Estimates for ideal, clean interfaces

Formula & Method & Remark & Result \\
\hline
YAg(111) deposited on BaAl2O4(0001) & surrogate r²SCAN+rVV10 & this method failed a lab check: work of separation & work of separation (WoS) 2.73 J/m² \\
Pm-3m RuAl(100) on P42/mnm CoGa3(111) & surrogate r²SCAN+rVV10 & - & work of separation (WoS) 4.74 J/m² \\
ZrRh3(100) deposited on PtTe(0001) & surrogate r²SCAN+rVV10 & - & work of separation (WoS) 2.39 J/m² \\
Cr3C2(001) deposited on rhombohedral LaAlO3(01-12) & surrogate r²SCAN+rVV10 & this method failed a lab check: work of separation & work of separation (WoS) 1.89 J/m² \\
P63/mcm Ti5Si3(10-11) on Pnma Ni2Si(101) & surrogate r²SCAN+rVV10 & - & work of separation (WoS) 4.38 J/m² \\
LiTl(100) deposited on hexagonal Co(10-10) & surrogate r²SCAN+rVV10 & - & work of separation (WoS) 2.19 J/m² \\
Ba(110) deposited on rock salt-structured NaCl(001) & surrogate r²SCAN+rVV10 & this method failed a lab check: a work of adhesion's change between two substrates & interfacial cleavage energy 0.27 J/m² \\
Sr(10-11) deposited on MgO(100) & surrogate r²SCAN+rVV10 & this method failed a lab check: work of separation & work of separation (WoS) 0.26 J/m² \\
ScPO4(100) deposited on InVO4(010) & surrogate r²SCAN+rVV10 & - & work of separation (WoS) 1.89 J/m² \\
Ga(010) deposited on rock salt-structured KBr(110) & surrogate r²SCAN+rVV10 & this method failed a lab check: a work of adhesion's change between two substrates & interfacial cleavage energy 0.4 J/m² \\
TiAl3(101) deposited on LuPd(100) & surrogate r²SCAN+rVV10 & - & work of separation (WoS) 3.39 J/m² \\
hexagonal YSi2(10-10) deposited on TaC(100) & surrogate r²SCAN+rVV10 & - & work of separation (WoS) 1.49 J/m² \\
R-3m RbTbSe2(10-11) on I-42d AgAlS2(110) & surrogate r²SCAN+rVV10 & - & work of separation (WoS) 0.4 J/m² \\
NbSb2(20-1) deposited on Ag(110) & surrogate r²SCAN+rVV10 & - & work of separation (WoS) 1.54 J/m² \\
Sr3As4(110) deposited on Sr2Nb2O7(010) & surrogate r²SCAN+rVV10 & - & work of separation (WoS) 0.67 J/m² \\
Nb3B2(100) deposited on Zr2Ni(101) & surrogate r²SCAN+rVV10 & - & work of separation (WoS) 4.34 J/m² \\
P4/mmm TiAl(101) on P3121 BaZnO2(0001) & surrogate r²SCAN+rVV10 & this method failed a lab check: work of separation & work of separation (WoS) 2.39 J/m² \\
BaPd(010) deposited on PtIn2(110) & surrogate r²SCAN+rVV10 & - & work of separation (WoS) 1.41 J/m² \\
NbB2(0001) deposited on 6H SiC(0001)A & surrogate r²SCAN+rVV10 & this method failed a lab check: work of separation & work of separation (WoS) 5.16 J/m² \\
Pd2B(010) deposited on Zn2V2O7(110) & surrogate r²SCAN+rVV10 & this method failed a lab check: work of separation & work of separation (WoS) 0.92 J/m² \\
Cu(111) deposited on Ag2SO4(001) & surrogate r²SCAN+rVV10 & this method failed a lab check: work of separation & work of separation (WoS) 1.41 J/m² \\
Ta4AlC3(0001) deposited on monoclinic MoO2(010) & surrogate r²SCAN+rVV10 & - & work of separation (WoS) 3.75 J/m² \\
WN(10-10) deposited on CsPbCl3(100) & surrogate r²SCAN+rVV10 & this method failed a lab check: work of separation & work of separation (WoS) 0.43 J/m² \\
BiOCl(001) deposited on BeTe(100) & surrogate r²SCAN+rVV10 & - & work of separation (WoS) 0.66 J/m² \\
ScAl3(100) deposited on Ta2Ni(101) & surrogate r²SCAN+rVV10 & - & work of separation (WoS) 4.24 J/m² \\
Er(10-10) deposited on Mo5Si3(101) & surrogate r²SCAN+rVV10 & - & work of separation (WoS) 3.5 J/m² \\
ScGe(111) deposited on MoSi2(001) & surrogate r²SCAN+rVV10 & - & work of separation (WoS) 2.29 J/m² \\
Cu3Au(111) deposited on TiO2(001) (brookite type) & surrogate r²SCAN+rVV10 & this method failed a lab check: a work of adhesion's change between two substrates & interfacial cleavage energy 1.03 J/m² \\
La(111) deposited on wolframite-structured InTaO4(010) & surrogate r²SCAN+rVV10 & this method failed a lab check: a work of adhesion's change between two substrates & interfacial cleavage energy 2.77 J/m² \\
Ba2NF(10-14) deposited on PbBrF(001) & surrogate r²SCAN+rVV10 & - & work of separation (WoS) 0.43 J/m² \\
Ta5Si3(110) deposited on SrAg5(11-21) & surrogate r²SCAN+rVV10 & - & work of separation (WoS) 2.55 J/m² \\
Cd(0001) on WO3(−101) (monoclinic tungsten trioxide structure) & surrogate r²SCAN+rVV10 & this method failed a lab check: a work of adhesion's change between two substrates & interfacial cleavage energy 0.57 J/m² \\